Learned estimates of DFT results for possibly hypothetical materials (not simulated directly).

## C24H26V4Mo2O16 (space group P-1)
ML-r2SCAN+rVV10 results
vt: 2.15 km s⁻¹

## RbAs4O6I (space group P6/mmm)
ML-r2SCAN+rVV10 shifted to the HSE06 gap results
real part of the refractive index for E ∥ c at 589 nm: 1.94

## Dy5In2Sb (space group I4/mcm)
ML-r²SCAN results
remark: 4f moments left out
total magnetic moment per atom: 0.140 μB per atom

## rhombohedral BaTiF6(10-10)/TiO2(101) [I4_1/amd] interface
ML-r2SCAN+rVV10 results
dipole potential step across the interface: -0.77 eV

## Ti2Fe2RhSn (space group P-3m1)
ML-r²SCAN results
reflectance at 550 nm: 51.7 %

## LiMgCdAlO4 (space group Pc)
ML-r²SCAN results
m*h,∥c: 4.3 m_0

## Hf3ZrTa6B4W2 (space group F-43m)
ML-r²SCAN results
product of electrical resistivity ρ and carrier mean free path λ: 16.5 ×10⁻¹⁶ Ω m²

## La4Al10Cr2Ir (space group P4/mmm)
ML-r²SCAN results
volume: 21.2 Å³ per atom

## Ca3Zn (space group Cmcm)
ML-r²SCAN results
lowest of the three principal unscreened plasma energies: 3.14 eV

## Ca3ScO3 (space group C2/m)
ML-r²SCAN results
universal anisotropy factor AU: 0.47

## Ti4BCO2 (space group R-3m)
ML-r²SCAN results
elastic constant C11: 424 GPa

## Ni2RhPt (space group I-4m2)
ML-r²SCAN results
reflectance at 450 nm: 69.7 %

## orthorhombic CaTiO3(100)/tetragonal PbTiO3(100) interface
ML-r2SCAN+rVV10 results
dipole potential step across the interface: -0.17 eV

## Y2Mn2Co7B (space group P-43m)
ML-r²SCAN results
elastic constant C12: 108 GPa

## K4AlInP6N2 (space group R-3m)
ML-r2SCAN+rVV10 shifted to the HSE06 gap results
refractive index for 589 nm light polarised normal to the c axis: 2.80

## Hg6Se5S (space group C2/m), F(S) defect
ML-DD-RSH-CAM results
remark: further charges may be stable
E_CBM - E(0/-): 0.01 eV